ML estimates (not first-principles results).

Formula  Symmetry  Functional  Electronic permittivity
Ca4SnS5  No. 139  ML-r²SCAN and r²SCAN+rVV10  9